Machine-learning estimates, not calculations

## P6/mmm LaZn5 (10-10) deposited on Pnma LaAsTe (001)
ML-r2SCAN+rVV10 results
remark: this method failed a lab check: work of separation
work of separation: 1.5 J/m^2

## Fd-3m bismuth ruthenate (100) deposited on I4/mmm indium (110)
ML-r2SCAN+rVV10 results
work of separation: 1.83 J/m^2